## P63/m Nb3Te4(10-10) on Cmcm DyCl3(001)
ML-r²SCAN+rVV10 with HSE06 band edges results
remark: this method failed a lab check; 4f levels left out
n-type Schottky barrier height: 0.45 eV

## MgCaLuInS4 (space group P2/m, No. 10), temperature: 300
ML-r2SCAN results
average lattice thermal conductivity κ_L at 300 K without isotope scattering (Boltzmann transport equation, r2SCAN): 1.53 W/(m·K)

## Ti6Sn2O (0001) (space group P-3m1, No. 164)
ML-r2SCAN results
surface energy σ: 1.46 J m-2

## V5O6 (210) (space group Pna21, No. 33)
ML-RPBE results
hydrogen adsorption energy calculated with the RPBE functional: -0.48 eV